Compound  Symmetry  Method  Result
AgV2O5  Pm  ML-r²SCAN  largest atomic moment 0.5 μB
Au₃PtAl₃Si₂  P6̄2m  ML-r²SCAN  Debye temperature 250 K